Estimated by a model fitted to DFT

Calculations on ThRh3 (110) on top of AlInAs2 (001) [zincblende (100)] with surrogate r²SCAN+rVV10 (remark: this method failed a lab check: work of separation) yield an interface separation energy of 2.74 J m⁻².
Calculations on InSe (0001) (P-6m2) on top of InN (0001)B with surrogate r²SCAN+rVV10 yield an interface separation energy of 0.38 J m⁻².
Calculations on NbTe2 (20-1) on top of LaCd (111) with surrogate r²SCAN+rVV10 yield an interface separation energy of 1.62 J m⁻².
Calculations on SrPd2 (100) on top of Li2Te (111) with surrogate r²SCAN+rVV10 (remark: this method failed a lab check: work of separation) yield an interface separation energy of 1.03 J m⁻².
Calculations on LuIr2 (111) on top of ScAs (100) with surrogate r²SCAN+rVV10 yield an interface separation energy of 2.58 J m⁻².
With surrogate r²SCAN+rVV10, we obtain for Imma Zn2SnO4(101) [spinel (111)] on P-3m1 SnS2(0001) an interface separation energy of 0.46 J m⁻².
Calculations on Pd4S (100) on top of Pd3Te2 (021) with surrogate r²SCAN+rVV10 yield an interface separation energy of 2.47 J m⁻².
With surrogate r²SCAN+rVV10, we obtain for Ti3O (0001) on top of Ti3InN (111) an interface separation energy of 4.88 J m⁻².
Calculations on Pt (111) on top of TiW (100) [bcc (100)] with surrogate r²SCAN+rVV10 yield an interface separation energy of 5.75 J m⁻².
Calculations on PtCoO2 (0001) on top of Y3TaO7 (110) with surrogate r²SCAN+rVV10 (remark: this method failed a lab check: work of separation) yield an interface separation energy of 2.69 J m⁻².
Calculations on Sr2Nb2O7 (010) on top of cubic PbTiO3 (110) with surrogate r²SCAN+rVV10 yield an interface separation energy of 1.1 J m⁻².
With surrogate r²SCAN+rVV10, we obtain for Ag4SiO4 (110) on top of BeSiN2 (010) an interface separation energy of 1.91 J m⁻².
With surrogate r²SCAN+rVV10, we obtain for Pm-3m TaIr3(110) on Fd-3m LaPt2(110) an interface separation energy of 4.63 J m⁻².
With surrogate r²SCAN+rVV10, we obtain for CuPd(110) on B-ended MgB2(0001) (aluminium diboride structure) (remark: this method has passed no lab check, and failed one on pairs that react) a work of interfacial separation per unit area of 4.08 J m⁻².
Calculations on RuO2 (110) on top of Ru (10-11) with surrogate r²SCAN+rVV10 yield an interface separation energy of 3.01 J m⁻².
Calculations on Ni3Ge (110) on top of MgI2 (0001) with surrogate r²SCAN+rVV10 (remark: this method failed a lab check: work of separation) yield an interface separation energy of 0.84 J m⁻².
With surrogate r²SCAN+rVV10, we obtain for Se (10-10) on top of SrS (100) an interface separation energy of 0.35 J m⁻².
With surrogate r²SCAN+rVV10, we obtain for ZnO (10-10) on top of BaSnO3 (100) an interface separation energy of 1.45 J m⁻².
With surrogate r²SCAN+rVV10, we obtain for TiB2 (10-12) on top of TiO2 (100) (P42/mnm) (remark: this method failed a lab check: work of separation) an interface separation energy of 2.21 J m⁻².
Calculations on AuSn (0001) on top of PbS (111) with surrogate r²SCAN+rVV10 (remark: this method failed a lab check: work of separation) yield an interface separation energy of 1.01 J m⁻².
With surrogate r²SCAN+rVV10, we obtain for Hf2Si (001) on top of BaNb4O6 (001) an interface separation energy of 3 J m⁻².
Calculations on an Al (111) coating on B-terminated ScB2 (0001) with surrogate r²SCAN+rVV10 (remark: this method has passed no lab check, and failed one on pairs that react) yield a work of interfacial separation per unit area of 3.65 J m⁻².
With surrogate r²SCAN+rVV10, we obtain for a Sr (111) coating on Ta2C (01−12) (remark: this method has passed no lab check, and failed one on pairs that react) a work of interfacial separation per unit area of 2.01 J m⁻².
With surrogate r²SCAN+rVV10, we obtain for Cmcm CrB(111) on C2/m TaSb2(001) an interface separation energy of 3.63 J m⁻².
With surrogate r²SCAN+rVV10, we obtain for C2/m MgV2O6(001) on Pnna BiTaO4(110) an interface separation energy of 1.58 J m⁻².
Calculations on YB4 (110) on top of LaAsTe (100) with surrogate r²SCAN+rVV10 (remark: this method failed a lab check: work of separation) yield an interface separation energy of 2.33 J m⁻².
With surrogate r²SCAN+rVV10, we obtain for Ti2O (01-11) on top of Ti (10-11) an interface separation energy of 4.31 J m⁻².
Calculations on P-6m2 WC(10-10) on C2/m CoGe(100) with surrogate r²SCAN+rVV10 yield an interface separation energy of 3.61 J m⁻².
Calculations on Bi (0001) on top of AgAuF4 (112) with surrogate r²SCAN+rVV10 (remark: this method failed a lab check: work of separation) yield an interface separation energy of 0.66 J m⁻².
With surrogate r²SCAN+rVV10, we obtain for ScSi (001) on top of CaS (100) (remark: this method failed a lab check: work of separation) an interface separation energy of 0.66 J m⁻².
With surrogate r²SCAN+rVV10, we obtain for Fe2B (001) on top of BeS (100) (remark: this method failed a lab check: work of separation) an interface separation energy of 2.01 J m⁻².
Calculations on I4/m Ta4N5(100) on Fm-3m Ir(110) with surrogate r²SCAN+rVV10 yield an interface separation energy of 3.97 J m⁻².